Mo7Ti (11-26) surface in R-3m by ML-r2SCAN+rVV10 => workfunction 4.02 eV